Approximate values from a learned model (not simulated directly)

We ran ML-r²SCAN+rVV10 on the (001) surface of NaCa2Nb2Zn2InMo (I4/mmm) and found that its γ_surf is 0.38 J/m^2.
When La2O3–SiO2–Al2O3 glass (33.3 mol% La2O3, 61.1 mol% SiO2, 5.6 mol% Al2O3) is calculated with ML-r2SCAN (remark: a learned potential made the glass), the form. energy is -3.38 eV atom⁻¹.
We ran ML-r2SCAN on BaHfWN4 (P21/m) and found that its me* is 1.22 m0.
When Cu2ZrI6 (R-3) is calculated with ML-r²SCAN+rVV10 (remark: without LO-TO splitting), the top zone-centre optical mode is 198 cm-1.
When Ti24GeAsPt6 (Cm) is calculated with ML-r2SCAN, the bulk modulus B is 150 GPa.
When Ta2RhS6 (P-4m2) is calculated with ML-r²SCAN+rVV10, the Drude plasma energy ħΩ_p is 2.03 eV.
We ran ML-r²SCAN with hybrid band edges, after melting in r²SCAN on a Ge channel with an amorphous Ta0.8Zr0.2O2.4 dielectric (remark: this method failed a lab check) and found that its conduction band discontinuity (barrier for electrons) is 1.70 eV.
We ran ML-r2SCAN on the CuAl3(112) surface (I4/mmm) and found that its ΔE_ads(OOH) at the r²SCAN level is 2.76 eV.
When NiCo2Ga2 (P4/mbm) is calculated with ML-r2SCAN, the estimated band gap is 0.00 eV.
When C2H8Co2O8P2 (P2_1/c) is calculated with ML-r2SCAN (remark: without LO-TO splitting), the top zone-centre optical mode is 3579 cm-1.
We ran ML-r2SCAN on Si0.57Al0.37Y0.06O0.89N0.6 glass (remark: a learned potential made the glass) and found that its form. energy is -2.23 eV atom⁻¹.
When RbTl3NiPd3Se9 (C2/c) is calculated with ML-r2SCAN, the bulk modulus B is 24.9 GPa.
When CsNa2Mo3O6 (Pnma) is calculated with ML-r²SCAN+U (remark: without LO-TO splitting), the top zone-centre optical mode is 673 cm-1.
We ran ML-r²SCAN+rVV10 with HSE06 band edges on I4/mcm Pt3Ge(112) on C2/c Ta2O5(100), fit 2 (remark: this method failed a lab check) and found that its electron injection barrier is 0.97 eV.
When the MgV5Ge3(10-10) surface (P6_3/mcm) is calculated with ML-r2SCAN, the γ_surf is 1.61 J/m^2.
We ran ML-r2SCAN on LuFeSi2 (Cmcm) and found that its electrical resistivity at 300 K is 33.6 μΩ·cm.
When the InxGa1−xAs (x = 0.9375)/AlAs1−xSbx (x = 0.8125) heterojunction grown on In0.625Al0.375As(001) is calculated with ML-HSE06 + spin-orbit coupling (remark: this method failed a lab check), the conduction-band edge of AlAs0.1875Sb0.8125 above that of In0.9375Ga0.0625As is 1.14 eV.
When Be2Al3BS8 (P1) is calculated with ML-HSE06, the estimated band gap is 3.82 eV.
We ran ML-r2SCAN on Ba2LaLuO5 (Cmc21) and found that its estimated band gap is 3.30 eV.
When the CaIn6Bi2(42-1) surface (C2/m) is calculated with ML-RPBE, the RPBE adsorption energy of N is 0.80 eV.
When KScP2Se7 (C2) is calculated with ML-HSE06, the estimated band gap is 2.16 eV.
We ran ML-r2SCAN on the Cu2GeSe3(101) surface (Imm2) and found that its ΔE_ads(CH3) at the r²SCAN level is 0.32 eV.
When a film of tetragonal Cu2ZnGeTe4 (001) on cubic Ag (100) is calculated with ML-r²SCAN+rVV10 (remark: this method failed a lab check), the separation work is 1.35 J/m^2.
When the (103) surface of SrCoIrAs2 (I-4m2) is calculated with ML-r2SCAN, the γ_surf is 0.75 J/m^2.
When Si0.61B0.33Ti0.06O1.55N0.19 glass is calculated with ML-r²SCAN+rVV10 (remark: a learned potential made the glass), the elastic modulus (E) is 62 GPa.
When Cs2PtSb2S6 (P-3) is calculated with ML-r²SCAN+rVV10, the me* is 0.97 m0.
We ran ML-r2SCAN on SiO2/HfO2 (amorphous, oxide dipole layer with Ba/Th = 50/50) (remark: a learned potential made the glass; this method failed a lab check; the HfO2 is largely crystalline) and found that its ΔVth is -0.938 V.
We ran ML-r2SCAN on DyLaGa (P-62m) and found that its electrical resistivity at 300 K is 178 μΩ·cm.
When the point defect F_{i} in W2NCl9 (P2_1/c) is calculated with an ML model of the study of a defect (r²SCAN+rVV10, against HSE06's band edges, with one trapped carrier's self-interaction removed) (remark: further charges may be stable), the defect formation energy at mid-gap under the most favorable growth conditions is 1.24 eV.
When β-Al0.5Ga1.5O3/β-Al0.75In0.25GaO3 on β-Al1.25In0.25Ga0.5O3(010) is calculated with an ML model of a dielectric-dependent hybrid + spin-orbit coupling (remark: this method failed a lab check), the valence-band edge of β-Al0.5Ga1.5O3 above that of β-Al0.75In0.25GaO3 is 0.04 eV.
We ran ML-r2SCAN on a RhSb electrode on amorphous SiO2 (remark: a learned potential made the glass) and found that its ideal work of separation with unrelaxed surfaces is 0.04 J/m^2.
We ran ML-r2SCAN on La2YMgC (P4/mmm) and found that its Drude plasma energy ħΩ_p is 2.90 eV.